Estimated by a model fitted to DFT

When GeSe(100) on an AlSb(111)B substrate is calculated with surrogate r2SCAN+rVV10, the work of separation W_sep is 0.65 J m⁻².